Approximate values: calculated results with some random noise added.

The table lists the approximate DFT (r2SCAN) energy of the highest saddle point for an impurity jump for vacancy-assisted diffusion of substitutional tin on zinc sites in zinc-blende ZnSe (#216, net charge 0) as 1.26 eV.
With the approximate DFT (r2SCAN) functional, the association energy (isolated defects minus complex) for (C_As-Ga_As)^× formed from C_As′ + Ga_As^• for C on As's site next to Ga on As's site in zinc-blende GaAs (F-43m) works out to about -0.19 eV.
When the Ba0.5Sr0.5ZrO3–Ba0.5Ca0.5HfO3 heterointerface, (001) orientation, at the in-plane lattice constant of Ba0.5Ca0.5HfO3 (remark: this method failed a lab check: barrier for electrons) is treated with approximate dielectric-dependent hybrid + spin-orbit coupling, the conduction band discontinuity ΔE_c (positive if higher in Ba0.5Ca0.5HfO3) is about 0.54 eV.
For interstitial indium diffusion in tetragonal strontium titanate (#140, triply positive), the approximate DFT (r2SCAN) 3D migration energy barrier E_m is 0.93 eV.
For an oxygen–carbon defect pair (O_N–C_B) in h-boron nitride (#194), we find the approximate hybrid DFT (HSE06) charge-state transition level (+/0) referenced to the VBM to be 2.42 eV.
